Rough figures, taken from calculations and perturbed at random.

For a system consisting of N on O's site next to Zr on Al's site in α-Al2O3 (R-3c), the approximate DFT-HSE06 Eb (positive = bound) for N_O⁻¹ + Zr_Al⁺¹ ⇌ (N_O-Zr_Al)⁰ is 0.8 eV.
Going by approximate r2SCAN+rVV10 with HSE06 band edges, the conduction band discontinuity ΔEc (positive if higher in PtSeTe) for a PtSeTe/In2Se3-oct van der Waals heterostructure (remark: unreliable, as it has next to no gap) should be about 1.73 eV.
For Na (interstitial) at the boundary between the Si0.5Ge0.5 layer and the underlying Ge(001) (1.55×10¹⁴ cm⁻²) (remark: the alloy is an ordered stand-in), we find the approximate DFT-r2SCAN ΔE_seg (bulk Ge → interface) to be about -0.1 eV.
Going by approximate DFT-HSE06, the barrier to migration in the [0 0 1] direction for In_i migration in α-quartz germania (No. 152, q = +1) (remark: The lowest form's or the saddle's largest moves, in the smaller cell and then in HSE06, add up to over 0.8 Å, so HSE06's value is less sure) should be 0.6 eV.
For Se in place of As at the interface of In0.5Al0.5As on In0.5Ga0.5As(001) (1.44×10¹⁴ per cm²), the interfacial segregation energy relative to bulk In0.5Ga0.5As expected from approximate DFT-HSE06 is -0.03 eV.
In the approximate DFT-HSE06 description of substitutional Sn on the Ga or In site at the In0.25Ga0.75N/GaN(0001) heterointerface (2.85×10¹⁴ cm⁻²), the interfacial segregation energy relative to bulk In0.25Ga0.75N is about -0.06 eV.
